These calculated values have been blurred a little, so none is exact.

Using approximate r2SCAN (VASP, relaxed, spin orbit: False), we find that the segregation energy from the bulk for substitutional Sb on Si site 10 (7 Ti and 1 Si neighbors) in the film of the amorphous Ti₀.₅₀Si₀.₅₀/Si contact (sample 27) is about -0.44 eV.
The value we adopt for the approximate r2SCAN with hybrid band edges hole barrier of a-Ta₀.₈Mg₀.₂O₂.₂ in contact with Si (remark: a learned potential made the glass; this method failed its lab check) is 4.0 eV.
Within the approximate DFT-HSE06 approximation, the binding energy (positive if they attract) (Hf_Al(+1) + v_O(0) + e⁻ → Hf_Al–v_O(0)) for the (V_O–Hf_Al) defect complex in rhombohedral lanthanum aluminum oxide takes the value about 0.46 eV.
The value we adopt for the approximate DFT-HSE06 binding energy (positive if they attract) (between neutral defects) of P on S's site next to Ta on Mo's site in 2H-MoS2 (P63/mmc) is about -0.4 eV.
